These calculated values have been blurred a little, so none is exact

m-ZrO2, substitutional calcium impurity at the zirconium site next to a substitutional niobium impurity at the zirconium site by approximate HSE → transition level above valence band (-1/-2) 4.57 eV
monoclinic Ga2O3, substitutional germanium impurity at the gallium site next to a vacant gallium site by approximate HSE (remark: v_Ga can rearrange into a lower defect) → binding energy (positive if they attract) (Ge_Ga(+1) + v_Ga(-3) → Ge_Ga–v_Ga(-2)) 1.78 eV
monoclinic HfO2, substitutional lutetium impurity at the hafnium site next to a substitutional yttrium impurity at the hafnium site by approximate HSE (remark: the host may rearrange around Lu_Hf–Y_Hf(+2); the host may rearrange around Lu_Hf–Y_Hf(+1)) → transition level above valence band (+2/+1) 0.32 eV
hexagonal GaN, substitutional phosphorus impurity at the nitrogen site next to a vacant nitrogen site by approximate HSE → transition level above valence band (+1/0) 2.66 eV
4H-SiC, fluorine at an interstitial site next to oxygen at an interstitial site by approximate HSE → binding energy (positive if they attract) (F_i(+1) + O_i(0) → F_i–O_i(+1)) 1.67 eV